Machine-learning estimates, not calculations

wurtzite ZnO (P63mc), Ge on Zn's site next to Sr on Zn's site by ML-predicted HSE06 => binding energy (positive if bound) for Ge_Zn⁺ + Sr_Zn⁰ ⇌ (Ge_Zn–Sr_Zn)⁺ 0.09 eV